Compound & Symmetry & Method & Hole mass [m_e] \\
\hline
LiSrAsO4 & Pnma & ML-r²SCAN & 3.7 \\
triclinic BaSiN2 & No. 2 & ML-r²SCAN & 1.62 \\